Machine-learning estimates for possibly hypothetical materials (not calculations)

With ML-r²SCAN+rVV10 shifted to the HSE06 gap, we obtain for C14H11ClO (P21) an onset of direct absorption at 10 per μm of 3.73 eV.